Machine-learning estimates, not calculations

SnSe(010) [Cmcm] deposited on orthorhombic Sr₃As₄(110) by ML-r²SCAN+rVV10 -> work per unit area to separate the interface into two free surfaces 0.6 J/m^2
hexagonal Co(101̄1) deposited on α-Pt₂Si(101) by ML-r²SCAN+rVV10 -> work per unit area to separate the interface into two free surfaces 3.12 J/m^2
cubic LaZn(100) deposited on cubic BeS(110) by ML-r²SCAN+rVV10 (remark: this method failed a lab check: work of separation) -> work per unit area to separate the interface into two free surfaces 1.04 J/m^2
TiSi₂(001) [Cmcm] deposited on rhombohedral SrZrN₂(101̄4) by ML-r²SCAN+rVV10 (remark: this method failed a lab check: work of separation) -> work per unit area to separate the interface into two free surfaces 1.23 J/m^2
Mg(0001)/Re-ended ReB₂(0001) interface by ML-r²SCAN+rVV10 (remark: this method has passed no lab check, and failed one on pairs that react) -> reversible work per unit area to separate the interface into two free surfaces 2.8 J/m^2
rhombohedral RbTbSe₂(0001) deposited on Ruddlesden-Popper Ba₂ZrS₄(001) by ML-r²SCAN+rVV10 -> work per unit area to separate the interface into two free surfaces 0.28 J/m^2
cubic TmMg(100) deposited on hexagonal YB₂(112̄0) by ML-r²SCAN+rVV10 -> work per unit area to separate the interface into two free surfaces 2.69 J/m^2
α-Pt₂Si(112) deposited on cubic LaPt₂(100) by ML-r²SCAN+rVV10 -> work per unit area to separate the interface into two free surfaces 3.22 J/m^2
tetragonal Ta₂Se(001) deposited on rock-salt ThP(100) by ML-r²SCAN+rVV10 -> work per unit area to separate the interface into two free surfaces 0.71 J/m^2
hexagonal YGa₂(112̄0) deposited on cubic BaZrO₃(100) by ML-r²SCAN+rVV10 (remark: this method failed a lab check: work of separation) -> work per unit area to separate the interface into two free surfaces 1.44 J/m^2
β-Ta₂N(101̄0) deposited on rhombohedral MgTiO₃(011̄2) by ML-r²SCAN+rVV10 (remark: this method failed a lab check: work of separation) -> work per unit area to separate the interface into two free surfaces 2.98 J/m^2
orthorhombic NiSi(111) deposited on rhombohedral Sb(0001) by ML-r²SCAN+rVV10 -> work per unit area to separate the interface into two free surfaces 1.44 J/m^2
α-Pt₂Si(100) deposited on monoclinic ZnAs₂(010) by ML-r²SCAN+rVV10 (remark: this method failed a lab check: work of separation) -> work per unit area to separate the interface into two free surfaces 0.98 J/m^2
tetragonal AgAlSe₂(101) deposited on tetragonal Ga₂Te₅(121) by ML-r²SCAN+rVV10 -> work per unit area to separate the interface into two free surfaces 0.52 J/m^2
rhombohedral Bi₂GeTe₄(0001) deposited on cubic Si(110) by ML-r²SCAN+rVV10 -> work per unit area to separate the interface into two free surfaces 0.65 J/m^2
D022 NbGa₃(001) deposited on hexagonal Nb₅N₆(0001) by ML-r²SCAN+rVV10 -> work per unit area to separate the interface into two free surfaces 2.2 J/m^2